{"formula": "orthorhombic FeGeO", "sg": "Amm2", "case": "(1 2 0)-oriented surface", "xc": "ML-r2SCAN+rVV10", "work function Φ [eV]": 4.40}